Rough figures, taken from calculations and perturbed at random.

If you need the top of the highest hop in which the guest moves for Cr migration by the vacancy mechanism in TaC (Fm-3m, rock-salt, on Ta's site, paired with a vacancy of Ta) (remark: The lowest form has the vacancy as far from the guest as the definition allows, so they may repel, and be kept together only by the definition), approximate r²SCAN gives 3.24 eV.
Here the segregation energy (from the interior of GaAs) for S_As or S_P at the In0.5Ga0.5P/GaAs(001) interface (sheet concentration of 1.56×10¹⁴ atoms/cm²) is given by approximate r²SCAN as -0.21 eV.
Question: For sample 2 of the junction between amorphous Ti0.50Ge0.50 and the underlying Ge with one B atom in an interstice of the film (site 1, coordination shell of 3 Ti and 5 Ge), what is the shift of the electron barrier in approximate HSE06 (VASP, unrelaxed, k points: 2)? Answer: about -0.1 eV.
The approximate HSE06 prediction for the binding energy (positive if they attract) (Cl_O(+1) + Mg_Cu(+1) → Cl_O–Mg_Cu(+2)) of a pair made of a Cl substitutional on O and a Mg substitutional on Cu in red copper oxide (Cu2O) (Pn-3m, #224) (remark: Cl_O–Mg_Cu can rearrange into a lower defect) is about 0.21 eV.
The table lists the approximate r2SCAN+rVV10 with HSE06 band edges electron barrier for P6422 TaSi2(0001) on R-3m BaTiF6(11-20) (remark: this method failed a lab check: a barrier's change between two metals on one substrate) as about 0.62 eV.
Approximate r²SCAN puts the upper bound on the migration barrier (within the (1 0 0) plane) for H diffusing interstitially in disilicon dinitride oxide (Si2N2O) (Cmc2_1, #36, orthorhombic, charge state +1) at 2.08 eV.
In the approximate r2SCAN+rVV10 description of Hf5Te4(110) (I4/m) on top of Ti3AlN(100) (Pm-3m), the work of separation is 1.58 J/m².
For the transition level below conduction band (+1/-1) of a pair made of an As substitutional on Si and a Zr substitutional on Si in α-quartz silicon(IV) oxide (remark: the host may rearrange around As_Si–Zr_Si(-1)), approximate HSE06 yields about 3.72 eV.
Here the binding energy (positive if they attract) (Al_Ga(0) + Fe_Ga(0) → Al_Ga–Fe_Ga(0)) for a pair made of an Al substitutional on Ga and a Fe substitutional on Ga in beta-gallium sesquioxide is given by approximate PBE0 as 0.22 eV.
